compound	space group	functional	result
In5AgZn4	P4/mmm	ML-r²SCAN	resistivity times mean free path 9.3 ×10⁻¹⁶ Ω m²
Ni20AlCr14	Fm-3m	ML-r²SCAN	hydrostatic bulk modulus 163 GPa
Tl2ZrI4Br2	P2_1	ML-r²SCAN+rVV10 shifted to the HSE06 gap	refractive index at long wavelengths 2.30
Na3PO4	Pmn2_1	ML-r²SCAN	hole polaron binding 465 meV